{"compound": "In4As3P", "space_group": "Pmm2", "system": "O on P's site", "method": "ML-HSE06", "remark": "further charges may be stable", "trap level Et − Ev (+/0) [eV]": 0.6}